1. Be5Te4S (I-4m2): ML-r2SCAN+rVV10 predicted bandgap energy 2.16 eV
2. Tl₉Cs₂Te₂O₆F₁₁ (P6₃/m): ML-DFT (r2SCAN) predicted bandgap energy 3.04 eV